Surrogate-model predictions

{"compound": "tetragonal Ta₂B(001)/tetragonal ZrSiS(001)", "method": "surrogate r2SCAN+rVV10", "W_sep [J m-2]": 2.78}
{"compound": "hexagonal Ru(0001)/rhombohedral Sr₂NBr(101̄4)", "method": "surrogate r2SCAN+rVV10", "remark": "this method failed a lab check: work of separation", "W_sep [J m-2]": 1.29}